Estimates, from a fitted model

# ML-estimated band gap E_g [electron volts]; ML-estimated formation enthalpy per atom [eV/atom]; ML-estimated thermal conductivity [W/(m K)]; ML-estimated point of fusion [K]; ML-estimated static dielectric constant
AgIn5O8 (silver indium oxide) | 2.83, -1.70, 6.6, 1800, 11.8
K3Sm(AsO4)2 | 5.18, -2.34, 1.75, 1500, 10.2
TlBi2Se4Br | 0.91, -0.41, 0.434, 890, 50
Tl0.02TePb0.98 | 0.32, -0.36, 1.89, 1200, 386
BeNd2Se3.95S0.05 | 1.97, -1.82, 1.16, 1600, 17.1
K3TaTeO3 | 3.09, -2.16, 1.21, 1200, 8.5
hexagonal Rb0.2Cs0.8NiCl3 (rubidium cesium nickel chloride) (P6_3/mmc) | 3.39, -1.58, 0.82, 970, 5.9
Na4Si8SO20 | 6.72, -2.83, 2.30, 1200, 6.1